# Learned estimates of DFT results for known or invented materials (not calculations)

According to ML-r2SCAN+U+rVV10 shifted to the HSE06 gap, Rb2VBr5 [P4/mmm] has an energy at which direct absorption first reaches 1 per micrometre of 3.0 eV.

According to ML-r2SCAN, Cs2LiAsO4 [Pna21] has an upper limit of the phonon spectrum of 856 cm^-1.